Learned estimates of DFT results for real and hypothetical materials.

When Cs2FrSe4Ta in I-42m is calculated with ML-r2SCAN+rVV10, the predicted smallest direct gap including spin–orbit coupling (SOC) is 2.45 eV.

When AsO8PTl6 in P2_1 is calculated with ML-GW (G0W0 from r2SCAN), the predicted smallest direct gap including spin–orbit coupling (SOC) is 3.84 eV.

We ran ML-HSE06 on LiO8Pb3Rb3 in R-3m and found that its predicted smallest direct gap including spin–orbit coupling (SOC) is 2.48 eV.

When AcKO7Ta2 in P4/mmm is calculated with ML-r2SCAN, the predicted smallest direct gap including spin–orbit coupling (SOC) is 2.90 eV.

We ran ML-r2SCAN+rVV10 on Pt2Se9SrTe4 in P-1 and found that its predicted smallest direct gap including spin–orbit coupling (SOC) is 0.65 eV.

We ran ML-r2SCAN on O9Sr3W2 in P6_3/mmc and found that its predicted smallest direct gap including spin–orbit coupling (SOC) is 3.21 eV.

When Ag2SeSnTe3Zn in P222 is calculated with ML-HSE06, the predicted smallest direct gap including spin–orbit coupling (SOC) is 0.40 eV.

We ran ML-r2SCAN on Tb2MgZrO6 in P21/c (remark: 4f levels left out) and found that its predicted smallest direct gap including spin–orbit coupling (SOC) is 5.23 eV.

When Bi2F2STe in P3m1 is calculated with ML-HSE06, the predicted smallest direct gap including spin–orbit coupling (SOC) is 0.63 eV.

When laurionite-type BaHIO is calculated with ML-GW (G0W0 from r2SCAN), the predicted smallest direct gap including spin–orbit coupling (SOC) is 6.23 eV.

When AgS2SeSnY in Cmcm is calculated with ML-HSE06, the predicted smallest direct gap including spin–orbit coupling (SOC) is 2.07 eV.

We ran ML-r2SCAN+rVV10 on Ba3Ge2P4 in P2_1/c and found that its predicted smallest direct gap including spin–orbit coupling (SOC) is 1.05 eV.

We ran ML-r2SCAN+rVV10 on Cs2Bi2S3F2 in C2/m and found that its predicted smallest direct gap including spin–orbit coupling (SOC) is 1.21 eV.

When NaRb2Te2Tl in Ibam is calculated with ML-r2SCAN+rVV10, the predicted smallest direct gap including spin–orbit coupling (SOC) is 1.47 eV.

We ran ML-HSE06 on AlKOTe in Cmcm and found that its predicted smallest direct gap including spin–orbit coupling (SOC) is 3.13 eV.

When CsFr3I6K2 in C2/m is calculated with ML-r2SCAN+rVV10, the predicted smallest direct gap including spin–orbit coupling (SOC) is 3.88 eV.

When MgCd9In8Te10As8 in P-1 is calculated with ML-GW (G0W0 from r2SCAN), the predicted smallest direct gap including spin–orbit coupling (SOC) is 0.96 eV.

We ran ML-r2SCAN+rVV10 on C10H8CdN6Se2 in P2_1/c and found that its predicted smallest direct gap including spin–orbit coupling (SOC) is 2.78 eV.

When I8In2Th in R-3 is calculated with ML-HSE06, the predicted smallest direct gap including spin–orbit coupling (SOC) is 2.45 eV.

We ran ML-HSE06 on Br6MgNa2Sr in R3 and found that its predicted smallest direct gap including spin–orbit coupling (SOC) is 5.35 eV.

When O8SbTlV2 in Pnma is calculated with ML-r2SCAN, the predicted smallest direct gap including spin–orbit coupling (SOC) is 3.31 eV.

When Lu7O30Ta3W4 in P-1 is calculated with ML-r2SCAN, the predicted smallest direct gap including spin–orbit coupling (SOC) is 3.53 eV.

When Ca3Se7Sn2 in P6_3 is calculated with ML-r2SCAN+rVV10, the predicted smallest direct gap including spin–orbit coupling (SOC) is 1.50 eV.

When AuNa3O4Rb2 in C2/m is calculated with ML-r2SCAN, the predicted smallest direct gap including spin–orbit coupling (SOC) is 2.27 eV.

When ClO9SmSn2 in Pbcm is calculated with ML-HSE06 (remark: 4f levels left out), the predicted smallest direct gap including spin–orbit coupling (SOC) is 3.77 eV.

When YAgSn2Te4 in P2/m is calculated with ML-HSE06, the predicted smallest direct gap including spin–orbit coupling (SOC) is 0.81 eV.

We ran ML-GW (G0W0 from r2SCAN) on Lu2MgO4 in I-43d and found that its predicted smallest direct gap including spin–orbit coupling (SOC) is 5.80 eV.

When Bi2TeOCl2 in P3m1 is calculated with ML-HSE06, the predicted smallest direct gap including spin–orbit coupling (SOC) is 0.90 eV.

When AsIrP in P2_13 is calculated with ML-HSE06, the predicted smallest direct gap including spin–orbit coupling (SOC) is 1.73 eV.

When Cd2MgO6W in R3 is calculated with ML-r2SCAN, the predicted smallest direct gap including spin–orbit coupling (SOC) is 3.07 eV.

When BiClHgS2 in C2/m is calculated with ML-r2SCAN+rVV10, the predicted smallest direct gap including spin–orbit coupling (SOC) is 1.86 eV.

When Mg2O3Zn in P-3m1 is calculated with ML-GW (G0W0 from r2SCAN), the predicted smallest direct gap including spin–orbit coupling (SOC) is 6.17 eV.